Q: What does ML-DFT-r2SCAN give for CsTl2Rh3Cl12 (R-3m)?
A: The basal-plane hole effective mass is 4.2 m_0.

Task: estimate the ML-DFT-r2SCAN result for CaYNi4Si4 (P4/mmm, #123).
Answer: Debye sound velocity v_D 4.06 km/s

Q: What does ML-DFT-r2SCAN give for Co2BaS4 (Fd-3m, #227)?
A: The largest phonon DOS gap is 17 cm⁻¹.

Q: What does ML-DFT-r2SCAN give for MgGa5O8 (F-43m, #216)?
A: The longitudinal sound velocity v_L is 7.03 km/s.